Task: estimate the ML-r²SCAN+rVV10 result for YCdInSe4 (Imma, No. 74).
Answer: predicted gap slope with log volume -2.1 eV

Task: estimate the ML-r²SCAN shifted to the HSE06 gap result for CaAgAsO4 (P-1, No. 2).
Answer: direct absorption at 589 nm 0 per μm

Q: What does ML-r2SCAN give for La4Sc2Co2Ni4Ge3 (C2/c, No. 15)?
A: The interband ε2 (0.5 eV) is 58.

Q: What does ML-r2SCAN give for Al3In2Ge14Sb (R3m, No. 160)?
A: The interband ε2 (0.5 eV) is 3.7.